Surrogate-model predictions

1. P63/mmc Os(10-10) on Pm-3m ThTe(110): ML-estimated r2SCAN+rVV10 work of interfacial separation 3.4 J/m^2
2. NiSi3P4 (102) on a magnesium titanate (10-14) substrate: ML-estimated r2SCAN+rVV10 work of interfacial separation 1.2 J/m^2
3. dicobalt boride (101) on a BiTi8O7 (010) substrate: ML-estimated r2SCAN+rVV10 work of interfacial separation 3.1 J/m^2
4. Pm-3m BaNbO3(100) on I4/mmm Ba3In2O6(001): ML-estimated r2SCAN+rVV10 (remark: this method failed a lab check: work of separation) work of interfacial separation 3.1 J/m^2
5. P63/mcm Hf5Si3(10-10) on Pnma Ir2Si(010): ML-estimated r2SCAN+rVV10 work of interfacial separation 5.3 J/m^2
6. LaCuO3 (01-12) on a platinum diarsenide (100) substrate: ML-estimated r2SCAN+rVV10 (remark: this method failed a lab check: work of separation) work of interfacial separation 2.2 J/m^2
7. Pm-3m TbMg(111) on C2/c Ta2O5(100): ML-estimated r2SCAN+rVV10 (remark: this method failed a lab check: work of separation) work of interfacial separation 2.4 J/m^2
8. platinum silicide (101) on an YGe (001) substrate: ML-estimated r2SCAN+rVV10 work of interfacial separation 2.2 J/m^2